Q: What does ML-r²SCAN+U give for triclinic NaNiAl12Fe3W6O36 [P1]?
A: The shear modulus is 95 GPa.

Task: estimate the ML-r²SCAN+rVV10 result for orthorhombic Nb6SnSe [Pmma].
Answer: shear modulus 64 GPa